compound, symmetry, method, remark, result
F-terminated diamond(111)–PtPb4 interface, -, ML-r2SCAN with HSE06 band edges, this method failed a lab check, electron barrier 0.73 eV
trigonal GeMgO6Te, P312, ML-r²SCAN, without LO-TO splitting, highest zone-center phonon frequency 724 cm-1